Estimates, from a fitted model

compound | ML-estimated energy gap [eV]
BaS<sub>0.95</sub>O<sub>0.05</sub> | 3.65
Fe1 P1 Se1 [P2<sub>1</sub>/c, monoclinic] | 0.27
CuSbCl0.75S0.25O | 2.05
Cu<sub>0.1728</sub>K<sub>1.7472</sub>O<sub>0.99</sub>N<sub>0.09</sub> | 1.56
Mg1 P2 Sn1 | 1.92
HoScS3 | 2.13
AuPSe3.2S0.8 | 1.58
Co<sub>0.03</sub>Te<sub>0.97</sub> | 0.42